All values below are estimates from a machine-learned model of what the named method would give, not calculations or measurements. Some random noise has been added.

In estimated r²SCAN+rVV10, the relaxed work of adhesion associated with the Pt(001)/berlinite-type GaPO₄(01-12) boundary decorated with manganese at 6.7 atoms per nm² (remark: this method failed a lab check: a work of adhesion's change between two substrates) is 0.94 J m⁻².
Going by estimated DFT-HSE06, the interstitial binding energy (relative to the existing neutral cluster and a distant neutral interstitial, positive if bound) for α-germanium containing the niobium interstitial attached to a cluster of four Te substituted next to a vacancy should be 1.4 eV.
For an extra tantalum atom between lattice sites at the interface that Si(001) forms with Hf₀.₅Zr₀.₅O₁.₄₅N₀.₃₆ (remark: an idealized interface; a learned potential made the glass), the dopant segregation energy at the estimated DFT-r2SCAN level of theory is -1.8 eV.
For the relaxed adhesion energy (work per area to split the interface, minimized over which surface keeps the impurity) for the Ni(111)/Hf-terminated orthorhombic perovskite-type SrHfO₃(101) interface with 9.0 chlorine atoms per square nanometre (remark: this method failed a lab check: a work of adhesion's change between two substrates), the estimated r²SCAN+rVV10 value is 0.76 J m⁻².
For the separation energy per unit area (after relaxation, impurity kept on the side that minimizes the energy) of the In(101)/fluorite-type NiSi₂(110) boundary decorated with manganese at a dose of 7.8e14 cm^-2 (remark: this method has passed no lab check, and failed one on pairs that react), estimated r²SCAN+rVV10 yields about 2.2 J m⁻².
For one selenium atom in place of a host Si atom at the boundary between SiGe(110) and a film of Ta (bcc) (remark: an idealized interface), estimated DFT-r2SCAN gives the solute segregation energy (energy with the dopant at its preferred interface site less that with it in the semiconductor) as -1.9 eV.
We consider a single niobium adatom and a single fluorine adatom in adjacent positions in the 1L-WSe₂ lattice, for which the estimated DFT-HSE06 pair binding energy (neutral charge states, negative if unbound) is 3.8 eV.
Property: relaxed adhesion energy (work per area to split the interface, minimized over which surface keeps the impurity); system: K-terminated cubic perovskite-type KMgF₃(001) covered first with 6.4e14 boron atoms per square centimetre and then with Au(111) (remark: not checked against measurements); estimated DFT-r2SCAN value: 0.2 J m⁻².
Checked the estimated DFT-r2SCAN work of separation (relaxed, with the impurity staying on whichever surface gives the lower energy) for a film of Au(111) on fluorite-type NiSi₂(110) with 6.1 atoms of boron per square nanometre at the interface (remark: not checked against measurements) and got 1.4 J m⁻².
At the estimated DFT-r2SCAN level, the bulk-to-interface transfer energy (dopant energy at the best interface site minus that in the semiconductor) for copper at an interstitial site located at the Si(001)/SiₓGe₁₋ₓO₂ (x = 0.9) boundary (remark: an idealized interface; a learned potential made the glass) is about -0.67 eV.
For an interface holding fluorine at 0.82 monolayer coverage between Pd(001) and rutile-type SnO₂(110) (remark: this method failed a lab check: a work of adhesion's change between two substrates), the estimated r²SCAN+rVV10 work of separation (relaxed separated slabs minus the joined interface, per unit area, with the impurity on its preferred side) is 1.6 J m⁻².
Property: binding energy (positive if they attract) (between neutral defects); system: a Mg–W defect pair (Mg_Ge–W_i) in diamond-cubic Ge; estimated DFT-HSE06 value: about 2.2 eV.
